A fitted model's guesses for real and hypothetical materials (not calculations).

Ni$_{4}$Pd$_{3}$Sb in I4/mmm by ML-DFT (r2SCAN) → maximum ρλ over the transport axes 13.3 ×10⁻¹⁶ Ω m²
LaPt3P in Aea2 by ML-DFT (r2SCAN) → maximum ρλ over the transport axes 29.3 ×10⁻¹⁶ Ω m²
GaBi$_{2}$Pd$_{9}$ in P4/mmm by ML-DFT (r2SCAN) → maximum ρλ over the transport axes 30.9 ×10⁻¹⁶ Ω m²
Li2Co9Ni3H20Rh2 in Cmmm by ML-DFT (r2SCAN) → maximum ρλ over the transport axes 48.0 ×10⁻¹⁶ Ω m²
IrNiGe$_{2}$ in Pmc2$_{1}$ by ML-DFT (r2SCAN) → maximum ρλ over the transport axes 43.3 ×10⁻¹⁶ Ω m²
TeNi$_{6}$Fr in P4/mmm by ML-DFT (r2SCAN) → maximum ρλ over the transport axes 61 ×10⁻¹⁶ Ω m²
Ni3In2Te2 in R-3m by ML-DFT (r2SCAN) → maximum ρλ over the transport axes 23.9 ×10⁻¹⁶ Ω m²
MnCa$_{3}$Si$_{3}$Sb$_{2}$ in P$\bar{6}$2m by ML-DFT (r2SCAN) → maximum ρλ over the transport axes 75 ×10⁻¹⁶ Ω m²